Estimates, from a fitted model

For each compound: ML-estimated band-gap energy [eV]; ML-estimated volume per atom [Å³ per atom]
Ga6GeNi3O14 is 3.91 10.41
Sr2Ti0.3Ge0.7O3F2 is 4.08 14.69
MgCu2SiTe4 [I-4] is 1.66 27.3
Ta2MgSr3O9 is 4.49 12.82
In2TiBaTe6 is 0.61 33.6
MnHBrO4 is 2.23 12.70
Sn0.97Ge0.03Se is 0.86 26.7
NiRb2Ge2 is 0.82 30.6
PbMnS3 is 1.06 21.5
AgBiPb0.3Ba0.7S3 is 1.17 25.2
Eu2CCl2 is 0.94 25.2
Al2SrNa4O6 is 4.99 13.58
Ti2Al3Na3La2Se13 is 1.49 25.3
NiMoO3 is 1.42 10.19
InCsGe2O6 is 4.21 15.49
Ge0.86In0.14S is 1.66 22.2
TaPr2NaO6 is 4.35 13.72
TlLaSe2 is 1.88 31.3
GaTe0.5S0.5 is 1.89 24.8
FePbO2Cl is 2.04 16.87
Ta0.6Nb1.4Cu3O8 is 2.40 12.13
Na3Hf2Cu3S7 is 1.70 19.07
Sr2Si5N3O18 is 4.68 13.10
ZnAl0.04In0.96GaS4 is 3.23 22.3
Li2MgGeS4 is 3.43 20.7
GaLiK2P2 is 1.88 23.3
Sn5K3Br3F10 is 3.85 21.6
TiCu3AgTe4 is 0.94 24.4
RuCuAs2Cl4 [Ccce] is 1.81 22.9
PdNa2Br4O12 is 2.35 15.29
H8C2SeO2N4Cl2 is 4.19 11.48
Rb2IrO3 is 0.54 18.56